Estimates from a network trained on simulations for real and hypothetical materials

Compound; Space group; Method; Poisson's coefficient ν
Ir4AsP; P4/mmm; ML-DFT-r2SCAN; 0.355